amorphous N46Si48O6 at 2.878 g/cm³; ML-r²SCAN+rVV10 (remark: a learned potential made the glass); tensile modulus 222 GPa
a-Ge₀.₁₃Sb₀.₀₆Te₀.₅Se₀.₃₁; ML-r²SCAN+rVV10 (remark: a learned potential made the glass); tensile modulus 18 GPa
amorphous Al38W35Hf27 oxide; ML-r²SCAN+rVV10 (remark: a learned potential made the glass); tensile modulus 78 GPa
a-Ge₀.₆₆Zn₀.₃₄O₁.₆₆; ML-r²SCAN+rVV10 (remark: a learned potential made the glass); tensile modulus 67 GPa
Cu₀.₇₁B₀.₁₇P₀.₁₂ metallic glass; ML-r²SCAN (remark: a learned potential made the glass; the modulus is about 15% above a fully relaxed glass's); tensile modulus 97 GPa
Zr₀.₆₁Ni₀.₃₉ metallic glass; ML-r²SCAN (remark: a learned potential made the glass; the modulus is about 15% above a fully relaxed glass's); tensile modulus 77 GPa
a-In₀.₅₃Sn₀.₂₁Zn₀.₁₅Al₀.₁₁O₁.₅₃; ML-r²SCAN+rVV10 (remark: a learned potential made the glass); tensile modulus 113 GPa
amorphous Si71H29 at 1.805 g/cm³; ML-r²SCAN+rVV10 (remark: a learned potential made the glass); tensile modulus 57 GPa
a-Si₀.₇₆In₀.₁₁Hf₀.₀₈Sn₀.₀₅O₁.₉₄; ML-r²SCAN+rVV10 (remark: a learned potential made the glass); tensile modulus 69 GPa
a-Si₀.₄₈Nb₀.₂₅Al₀.₁₄B₀.₁₃O₁.₉₉; ML-r²SCAN+rVV10 (remark: a learned potential made the glass); tensile modulus 58 GPa
amorphous C88N7Si5 at 2.926 g/cm³; ML-r²SCAN+rVV10 (remark: a learned potential made the glass); tensile modulus 517 GPa
amorphous Al86W14 oxide; ML-r²SCAN+rVV10 (remark: a learned potential made the glass); tensile modulus 129 GPa